Neural-network predictions:

ML-r2SCAN+rVV10 predicts that CrSbSe3 (space group Pnma) has an electron density-of-states effective mass of 1.53 m₀.